Neural-network predictions for known or invented materials (not calculations).

[ML-r2SCAN] AlTiTaN4 in P2/m, neutral N vacancy, N-rich: defect formation energy = 1.60 eV
[ML-HSE06 with spin–orbit coupling] GaN/MgxZn1−xO (x = 0.375) heterojunction, (10−10) orientation, at the in-plane lattice constant of AlN (remark: this method failed a lab check): electron barrier from the first layer into the second = 0.08 eV
[ML-r2SCAN with HSE06 band edges] MgEr/Ge(110) Schottky contact (remark: this method failed a lab check; 4f levels left out): electron barrier = 0.55 eV
[an ML model of a dielectric-dependent hybrid with spin–orbit coupling] KNbO3/SrHfO3 heterojunction, (001) orientation, at the in-plane lattice constant of BaSn0.75Ti0.25O3 (remark: this method failed a lab check): hole barrier from the first layer into the second = 0.64 eV